Surrogate-model predictions

When a V (100)/TaMoN (001) junction is calculated with surrogate r2SCAN+rVV10, the separation work is 4.67 J m-2. When a PdSi (101)/LaSn3 (100) junction is calculated with surrogate r2SCAN+rVV10, the separation work is 1.98 J m-2. We ran surrogate r2SCAN+rVV10 on I4/mmm TiH2(101) on P42/mnm GeO2(101) (remark: this method failed a lab check: work of separation) and found that its separation work is 2.5 J m-2. We ran surrogate r2SCAN+rVV10 on Pm-3m ScRh3(110) on R-3c Ga2O3(01-12) (remark: this method failed a lab check: work of separation) and found that its separation work is 2.42 J m-2. We ran surrogate r2SCAN+rVV10 on I4/mcm Cr5B3(101) on I-42m Cu2ZnGeSe4(001) (remark: this method failed a lab check: work of separation) and found that its separation work is 2.67 J m-2. When P63/mcm Ti5Si3(0001) on Fd-3m Si(111) is calculated with surrogate r2SCAN+rVV10 (remark: this method failed a lab check: work of separation), the separation work is 3.37 J m-2. We ran surrogate r2SCAN+rVV10 on Pm-3m Cu3Au(100) on Im-3m Ta(110) and found that its separation work is 4.17 J m-2. We ran surrogate r2SCAN+rVV10 on the YF3 (010)/Pd (111) interface (remark: this method failed a lab check: a work of adhesion's change between two substrates) and found that its ideal work of separation (W_sep) is 0.52 J m-2. When P-6m2 WC(11-20) on Pm-3m Ti3AlC(110) is calculated with surrogate r2SCAN+rVV10, the separation work is 5 J m-2. We ran surrogate r2SCAN+rVV10 on a Mg2Si (110)/HfS3 (001) junction and found that its separation work is 0.82 J m-2. We ran surrogate r2SCAN+rVV10 on an AlB2-type YSi2 (10-10)/PaOBr3 (10-1) junction (remark: this method failed a lab check: work of separation) and found that its separation work is 0.31 J m-2. When Pmmn Cu3Al(001) on Pbam Y4C5(110) is calculated with surrogate r2SCAN+rVV10, the separation work is 2.08 J m-2.